Estimated by a model fitted to DFT

ML-predicted r2SCAN+rVV10 predicts that Ti2AlC(0001)/silver subfluoride (01-11) has a work of separation of 4.1 J/m².
ML-predicted r2SCAN+rVV10 gives a cadmium(0001)/lanthanum scandate (001) (orthorhombic perovskite structure) stack (remark: this method failed a lab check: a work of adhesion's change between two substrates) a work of separation of 0.6 J/m².
ML-predicted r2SCAN+rVV10 gives zinc(0001)/chromia(01-12) (remark: this method failed a lab check: work of separation) a work of separation of 1.1 J/m².
ML-predicted r2SCAN+rVV10 predicts that Fm-3m BaO(100) on C2/m Gd3BiO3(100) has a work of separation of 1 J/m².